# Neural-network predictions

Compound  Symmetry  System  Method  Work function [eV]
CuS  P63/mmc  (11-20) slab  ML-r2SCAN+rVV10  5.45